Surrogate-model predictions

Im-3m V(100) on Cmc21 Bi2GeO5(100) by ML-estimated r²SCAN+rVV10 (remark: this method failed a lab check: work of separation) -> ideal work of separation (W_sep) 4.11 J/m2
IrGe(001) on a Ta2C(01-11) substrate by ML-estimated r²SCAN+rVV10 -> ideal work of separation (W_sep) 3.63 J/m2
Mo5Si3(100) on a MgSb2O6(100) substrate by ML-estimated r²SCAN+rVV10 (remark: this method failed a lab check: work of separation) -> ideal work of separation (W_sep) 3.35 J/m2
HfC(100) on an In(101) substrate by ML-estimated r²SCAN+rVV10 -> ideal work of separation (W_sep) 1.49 J/m2